Learned estimates of DFT results for real and hypothetical materials (not first-principles results):

Ti2ZnCuGe2Ir2 (space group P21/c) | ML-r2SCAN | predicted band gap: 0.00 eV
TlSi2B2HN2O4 (space group P-1, No. 2) | ML-r²SCAN+rVV10 | static permittivity: 7.4
Mn3Tl18Ni6Pd5Pb3 (space group Imm2, No. 44) | ML-r2SCAN | plasma frequency: 2.89 eV
SnO(AsO4) (space group P2_12_12_1, No. 19) | ML-r²SCAN, without spin-orbit coupling, over all directions | mean electron mass: 2.8 electron masses